Estimates, from a fitted model

For each compound: ML-estimated highest phonon frequency [cm^-1]; ML-estimated volume per atom [Å³]
K3La3AlP5 is 406 28.1
Nd3Fe5H4O13 is 1760 10.68
In8FeAuBr9 is 212 30.6
Rb2LiMn(CN)6 is 2124 17.93
Sr2MnSO6 is 1070 13.02
Ca3Cd3As4 is 213 24.4
BiPtO3 is 614 12.97
Cu3Cd2I9 is 161 35.0
Ca4Fe6O13 is 670 11.38
VH3O4 is 2973 9.57
Ba2Li2C3O9 is 1452 12.91
BaB2 is 826 18.37
monoclinic AuIBr6 (space group P21) is 250 33.6
NdLa3(BO3)4 is 1289 12.41
LiSi0.92Ge0.08NO is 1034 9.91
NaPt is 246 18.13